Predictions of a model fitted to DFT for known or invented materials (not calculations)

| compound | symmetry | system | functional | vacuum work function [eV] |
|---|---|---|---|---|
| Sc$_{7}$Pt$_{9}$(112) surface | I4/mmm, #139 | - | ML-DFT-r2SCAN | 3.74 |
| Ti4CrSi3 | I4/mcm | (110) surface | ML-DFT-r2SCAN | 4.56 |
| PtZnSb(110) surface | F$\bar{4}$3m, #216 | - | ML-DFT-r2SCAN | 4.72 |
| Y2PdPt2 | Cmce | (201) surface | ML-DFT-r2SCAN | 3.58 |
| TaNbSi$_{2}$P$_{2}$(001) surface | P4mm, #99 | - | ML-DFT-r2SCAN | 5.34 |
| MnPtGa$_{2}$(010) surface | Cmcm, #63 | - | ML-DFT-r2SCAN | 4.50 |
| Ti$_{2}$VCo$_{20}$B$_{6}$(100) surface | Fm$\bar{3}$m, #225 | - | ML-DFT-r2SCAN | 4.46 |
| Pd2PtGe4 | C2/m | (102) surface | ML-DFT-r2SCAN | 4.63 |
| Sn$_{2}$Ge(110) surface | C2/m, #12 | - | ML-DFT-r2SCAN | 4.50 |
| Mg$_{9}$Si$_{5}$(01$\bar{1}$2) surface | R$\bar{3}$c, #167 | - | ML-DFT-r2SCAN | 3.70 |
| Y$_{3}$Nb$_{2}$Ru(11$\bar{2}$) surface | C2/m, #12 | - | ML-DFT-r2SCAN | 3.44 |
| Hf$_{3}$VP$_{4}$(0001) surface | P3m1, #156 | - | ML-r2SCAN+rVV10 | 4.51 |
| YPd$_{2}$In(10$\bar{1}$2) surface | P6$_{3}$/mmc, #194 | - | ML-DFT-r2SCAN | 3.71 |
| ThRuZnH$_{2}$(10$\bar{1}$2) surface | P6$_{3}$/mmc, #194 | - | ML-DFT-r2SCAN | 3.66 |
| NiMnTe$_{2}$(02$\bar{2}$1) surface | P$\bar{3}$m1, #164 | - | ML-DFT-r2SCAN | 4.73 |
| HfTiAs$_{2}$(0001) surface | P$\bar{6}$m2, #187 | - | ML-DFT-r2SCAN | 4.92 |